Learned estimates of DFT results for known or invented materials (not first-principles results):

potassium cesium fluoride (KCsF$_6$) (No. 36) by ML-DFT (r2SCAN) → electron effective mass along [001] 9.0 m0
MgCrReO6 (P312) by ML-r2SCAN+U → electron effective mass along [001] 2.42 m0
gadolinium scandium oxide (Gd$_3$ScO$_6$) (No. 36) by ML-DFT (r2SCAN) → electron effective mass along [001] 3.3 m0
sodium thallium cesium telluride (NaTlCs$_2$Te$_2$) (No. 164) by ML-r2SCAN+rVV10 → electron effective mass along [001] 0.91 m0
cesium silver calcium chloride (Cs$_2$AgCaCl$_5$) (No. 36) by ML-r2SCAN+rVV10 → electron effective mass along [001] 0.52 m0
KBi3O4Cl2 (Amm2) by ML-DFT (r2SCAN) → electron effective mass along [001] 1.90 m0
potassium silver zirconium selenide (K$_2$Ag$_2$ZrSe$_4$) (No. 21) by ML-r2SCAN+rVV10 → electron effective mass along [001] 0.45 m0
MgSiN2 (Cmce) by ML-DFT (r2SCAN) → electron effective mass along [001] 0.36 m0
Ba$_2$ZnAsN (No. 36) by ML-r2SCAN+rVV10 → electron effective mass along [001] 0.79 m0
SrY2Hf6Te7S9 (Cmcm) by ML-r2SCAN+rVV10 → electron effective mass along [001] 1.77 m0
K$_2$LaCeTi$_4$O$_{12}$ (No. 2) by ML-r2SCAN+U → electron effective mass along [001] 1.90 m0
Pd2BrCl3O8 (Pca21) by ML-r2SCAN+rVV10 → electron effective mass along [001] 4.7 m0
VCu2Te3W3O16 (P-1) by ML-DFT (r2SCAN) → electron effective mass along [001] 4.4 m0
SbAsIBrF$_4$ (No. 82) by ML-r2SCAN+rVV10 → electron effective mass along [001] 1.91 m0
thallium osmium bromide (TlOsBr$_6$) (No. 166) by ML-r2SCAN+rVV10 → electron effective mass along [001] 3.1 m0
MgB$_2$O$_4$ (No. 167) by ML-DFT (r2SCAN) → electron effective mass along [001] 0.55 m0
potassium cadmium mercury fluoride (K$_4$Cd$_3$Hg$_9$F$_{28}$) (No. 64) by ML-DFT (r2SCAN) → electron effective mass along [001] 0.50 m0
ScZnAsO (No. 129) by ML-DFT (r2SCAN) → electron effective mass along [001] 2.19 m0
cerium lithium lead sulfide (Ce$_3$LiPbS$_7$) (No. 173) by ML-DFT (r2SCAN) → electron effective mass along [001] 14.7 m0
Rb$_2$GeBSbBr$_9$ (No. 8) by ML-r2SCAN+rVV10 → electron effective mass along [001] 1.05 m0
CdCoH$_2$Cl$_2$O$_2$ (No. 63) by ML-r2SCAN+U+rVV10 → electron effective mass along [001] 6.7 m0
MgScON (No. 155) by ML-DFT (r2SCAN) → electron effective mass along [001] 1.09 m0
calcium bismuth tin oxide (CaBi$_2$SnO$_6$) (No. 146) by ML-r2SCAN+U → electron effective mass along [001] 0.96 m0
Cs4RbCa3Br8F3 (I-4) by ML-r2SCAN+rVV10 → electron effective mass along [001] 0.44 m0